Machine-learning estimates, not calculations

With surrogate r2SCAN+rVV10, we obtain for Pnma Ru2Si(001) on P42/nmc ZrO2(001) (remark: this method failed a lab check: work of separation) an ideal work of separation of 1.5 J/m2. With surrogate r2SCAN+rVV10, we obtain for C2/m TaAs2(20-1) on Cmcm ZrSi(010) an ideal work of separation of 1.9 J/m2. With surrogate r2SCAN+rVV10, we obtain for P63mc BeO(10-10) on C2/c CaGa4O7(100) an ideal work of separation of 1.8 J/m2. With surrogate r2SCAN+rVV10, we obtain for cubic YPt₃(100) deposited on hexagonal Hf₂S(0001) an ideal work of separation of 6.1 J/m2. Calculations on bcc Li(111) deposited on tetragonal TaO₂(100) with surrogate r2SCAN+rVV10 yield an ideal work of separation of 1.4 J/m2. Calculations on L12 VIr₃(100) deposited on monoclinic Sb₂AsS₂(201̄) with surrogate r2SCAN+rVV10 (remark: this method failed a lab check: work of separation) yield an ideal work of separation of 2.9 J/m2. Calculations on tetragonal Ta₂Ni(110) deposited on hexagonal AuSn(101̄0) with surrogate r2SCAN+rVV10 yield an ideal work of separation of 3.5 J/m2. Calculations on cubic HfRu(110) deposited on rhombohedral LaCuO₃(112̄0) with surrogate r2SCAN+rVV10 yield an ideal work of separation of 5.3 J/m2.